Estimates for ideal, clean interfaces

Compound; Theory; Remark; Work of separation (WoS) [J/m^2]
P63/mmc Ti2InN(0001) on R-3c Al2O3(11-23); ML-r²SCAN+rVV10; this method failed a lab check: work of separation; 2.51